# Neural-network predictions (not simulated directly)

[ML-DFT-r2SCAN] BaCo₂Ge₂ (space group I4/mmm, #139), neutral Co vacancy (VCo), Co-rich limit: energy of formation = 0.63 eV
[ML-DFT-r2SCAN] La₂PtGa₈ (space group P4/mmm, #123), neutral La vacancy (VLa), La-rich limit: energy of formation = 3.17 eV
[ML-DFT-r2SCAN] TlCrO4F (space group P21/c), neutral O vacancy, O-rich: energy of formation = 1.83 eV
[ML-r2SCAN+rVV10] Sc₅Sn₂Se₂ (space group Cmce, #64), neutral Sc vacancy (VSc), Sc-rich limit: energy of formation = 1.10 eV
[ML-DFT-r2SCAN] RbLa(SO4)2 (space group P-1), neutral La vacancy, La-rich: energy of formation = 15.79 eV
[ML-DFT-r2SCAN] ZrTi3Fe4Sb4 (space group P-43m), neutral Ti vacancy, Ti-rich: energy of formation = 1.38 eV
[ML-DFT-r2SCAN] Mg8TeSe7 (space group F-43m), neutral Mg vacancy, Mg-rich: energy of formation = 4.83 eV
[ML-DFT-r2SCAN] Mg7Sc3ZnGa2B2 (space group C2/m), neutral Ga vacancy, Ga-rich: energy of formation = 1.84 eV
[ML-DFT-r2SCAN] BaAu₃GaS₄ (space group Pc, #7), neutral S vacancy (VS), S-rich limit: energy of formation = 1.83 eV
[ML-DFT-r2SCAN] Nb4Fe9Co26Si19 (space group Pm-3m), neutral Fe vacancy, Fe-rich: energy of formation = 0.02 eV
[ML-r2SCAN+U] ZrTiVO₆ (space group Pna2₁, #33), neutral O vacancy (Vac_O), O-rich limit: energy of formation = 4.12 eV
[ML-DFT-r2SCAN] LaRh₂Ag₂ (space group I4/mmm, #139), neutral Ag vacancy (VAg), Ag-rich limit: energy of formation = 0.69 eV
[ML-r2SCAN+rVV10] Rb₂LiBiBr₆ (space group Fm3̄m, #225), neutral Br vacancy (VBr), Br-rich limit: energy of formation = 2.64 eV
[ML-DFT-r2SCAN] Ca14BeSrO16 (space group P4/mmm), neutral Be vacancy, Be-rich: energy of formation = 6.41 eV
[ML-r2SCAN+rVV10] BiPTe₃ (space group R3m, #160), neutral Te vacancy (VTe), Te-rich limit: energy of formation = 1.06 eV
[ML-DFT-r2SCAN] YTi₂Ge₂ (space group I4/mmm, #139), neutral Y vacancy (VY), Y-rich limit: energy of formation = 3.95 eV
[ML-DFT-r2SCAN] Hf₂GaGe₃ (space group Amm2, #38), neutral Ge vacancy (VGe), Ge-rich limit: energy of formation = 1.35 eV
[ML-DFT-r2SCAN] MgPd₂ (space group I4/mmm, #139), neutral Mg vacancy (VMg), Mg-rich limit: energy of formation = 2.88 eV
[ML-r2SCAN+rVV10] In₂O (space group P31m, #157), neutral In vacancy (VIn), In-rich limit: energy of formation = 0.42 eV
[ML-DFT-r2SCAN] W₂FeC₂ (space group P4/mbm, #127), neutral Fe vacancy (VFe), Fe-rich limit: energy of formation = 0.93 eV
[ML-DFT-r2SCAN] V3Te4 (space group C2/m), neutral Te vacancy, Te-rich: energy of formation = 2.73 eV
[ML-DFT-r2SCAN] NiAl10O16 (space group R3m), neutral O vacancy, O-rich: energy of formation = 6.08 eV
[ML-DFT-r2SCAN] La₂Dy₃In₃Ga₈Sn (space group Cmmm, #65), neutral Ga vacancy (VGa), Ga-rich limit: energy of formation = 0.80 eV
[ML-DFT-r2SCAN] TaWO₆ (space group R3̄m, #166), neutral O vacancy (VO), O-rich limit: energy of formation = 0.14 eV
[ML-DFT-r2SCAN] MoSi2 (space group Cmcm), neutral Si vacancy, Si-rich: energy of formation = 1.96 eV
[ML-DFT-r2SCAN] ScAlInBiO₄ (space group P6̄m2, #187), neutral O vacancy (VO), O-rich limit: energy of formation = 5.30 eV
[ML-DFT-r2SCAN] La3AgAu3 (space group Imm2), neutral La vacancy, La-rich: energy of formation = 2.37 eV
[ML-r2SCAN+rVV10] Ag₂Se₃ (space group Fdd2, #43), neutral Ag vacancy (VAg), Ag-rich limit: energy of formation = 0.26 eV
[ML-DFT-r2SCAN] Zr₇Pt₃ (space group P6₃mc, #186), neutral Zr vacancy (VZr), Zr-rich limit: energy of formation = 2.24 eV
[ML-DFT-r2SCAN] NiIn2 (space group Fm-3m), neutral Ni vacancy, Ni-rich: energy of formation = 0.62 eV
[ML-DFT-r2SCAN] Sr₅ScTi₄O₁₅ (space group Cm, #8), neutral Sr vacancy (VSr), Sr-rich limit: energy of formation = 9.16 eV
[ML-r2SCAN+rVV10] SrRh2Se4 (space group P-6), neutral Sr vacancy, Sr-rich: energy of formation = 5.21 eV